# Neural-network predictions (not calculations)

[ML-r²SCAN] yttrium hafnium germanide Y2Hf6Ge (space group Fm-3m, cubic): incompressibility = 86 GPa
[ML-r2SCAN+D4] Ag2Hg2Cl3F3 (space group C2/c): incompressibility = 37.7 GPa
[ML-PBEsol] BaLi3GaSn intermetallic (space group Cmcm, orthorhombic): incompressibility = 26.7 GPa
[ML-r²SCAN] lithium yttrium silver sulfide LiY2AgS4 (space group P2/m, monoclinic): incompressibility = 61 GPa
[ML-r²SCAN] Al4Bi4O3Se9 (space group Cm, monoclinic): incompressibility = 30.9 GPa
[ML-r2SCAN+rVV10] Au6H4ClCu2N5 (space group Cc): incompressibility = 55 GPa
[ML-r2SCAN+rVV10] AgCl2O4Sb3 (space group Amm2, orthorhombic): incompressibility = 60 GPa
[ML-r2SCAN+rVV10] thorium titanium nitride Th4Ti3N2 (space group C2/m, monoclinic): incompressibility = 94 GPa